Output of a DFT surrogate for materials that may not exist

Calculations on CaHgZn2O4 (calcium mercury zinc oxide) [I-42m] with ML-r²SCAN yield an average LTC at room temperature excluding isotope scattering, from r2SCAN Boltzmann transport calculations of 3.3 W/m·K.
With ML-r²SCAN+rVV10, we obtain for lead(001) on dimolybdenum nitride (100) (remark: this method failed a lab check) a reversible work per unit area to separate the interface into two free surfaces of 1.68 J m⁻².
Calculations on Cs5SnBi2As (cesium tin bismuth arsenide) [Pnma] (temperature: 300) with ML-r²SCAN+rVV10 yield an average LTC at room temperature excluding isotope scattering, from r2SCAN Boltzmann transport calculations of 0.240 W/m·K.
Calculations on the (0001) surface of Cs3Bi2I6Br3 [P-3m1] with ML-r²SCAN+rVV10 yield an ionisation energy of 6.19 eV.
Calculations on amorphous SiO2/HfO2 with a mixed-oxide dipole layer (75% Sc, 25% Ce) with ML-r²SCAN (remark: a learned potential made the glass; this method failed a lab check; the HfO2 is largely crystalline) yield a ΔVth of -0.304 V.
With ML-r²SCAN, we obtain for the (011) face of Gd4Al2O9 (gadolinium aluminum oxide) [P21/c] an ionisation energy of 5.30 eV.
With ML-r²SCAN+rVV10, we obtain for monolayer α-In2Se3 (tetrahedral In down) on Mo(100) a Wad (unrelaxed) of 5.44 J m⁻².
With ML-r²SCAN, we obtain for VNi3 on InAlP2(001) an interface energy per unit area of 0.39 J m⁻².
With ML-HSE, we obtain for the (0001) face of Ca2NH (calcium nitride hydride) [R-3m] (from the bulk band edges) an ionisation energy of 4.39 eV.
Calculations on a Sb_In center in ordered Ga0.25In0.75Sb [P-43m] with ML-HSE (remark: further charges may be stable) yield a trap level Et − Ev (+/0) of 0.43 eV.
With ML-HSE, we obtain for Cu3(P2O7)2 [P21/c] a predicted VBM–CBM gap of 0.40 eV.
Calculations on a RaTi8TaGa26CuO5(100) slab [I4mm] with an ML model of the study of adsorption in HSE06 (starting from r²SCAN's structures) yield an adsorption energy E_ads of H at the HSE06 level of -0.45 eV.
Calculations on the (001) surface of RbCuSnTe2 [Pnma] with ML-r²SCAN+rVV10 yield a γ_surf of 0.30 J m⁻².
With ML-PBEsol+SOC, we obtain for LaPtIn2 intermetallic [Cmcm] a room-temperature resistivity of 50 uOhm cm.
Calculations on Ca and Se on each other's sites in CaSe2O4 [P21/c] (charge: 0) with ML-r²SCAN+U yield an antisite pair formation energy (nearby sites) of 2.60 eV.
Calculations on Te in Cu at 850 K with ML-r²SCAN yield a grain-boundary segregation free energy ΔG_seg of -0.92 eV.
Calculations on the cubic manganese selenide (100)/orthorhombic barium titanate (100) interface with ML-r²SCAN+rVV10 with HSE06 band edges yield a valence-band edge of MnSe above that of BaTiO3 of 3.08 eV.
With ML-HSE, we obtain for the (112) face of CaCuF4 (calcium copper fluoride) [I4/mcm] (from the bulk band edges) an ionisation energy of 9.34 eV.
Calculations on Rh4Zn3Al intermetallic [Im-3m] with ML-PBEsol+SOC yield a room-temperature resistivity of 4.7 uOhm cm.
Calculations on Gd4GaSbS9 [Aea2] with ML-r²SCAN and r²SCAN+rVV10 yield a high-frequency relative permittivity of 7.07.
With ML-r²SCAN, we obtain for HfTa8Nb2 [C2/m] an unscreened plasma frequency of 5.70 eV.
Calculations on a neutral Co vacancy in MnCo4 [I4/mmm] (Co-rich) with ML-r²SCAN yield an energy of formation of 1.75 eV.
Calculations on an O_i center in Cu4Co3GaO8 (copper cobalt gallium oxide) [R-3m] with ML-r²SCAN with HSE06 band edges (remark: further charges may be stable) yield a trap level Et − Ev (+/0) of 0.90 eV.
Calculations on glassy Al0.06As0.25Sb0.46Se0.23 with ML-r²SCAN with HSE06's shift (remark: a learned potential made the glass; this method failed a lab check) yield a predicted band gap energy by the Tauc method of 0.46 eV.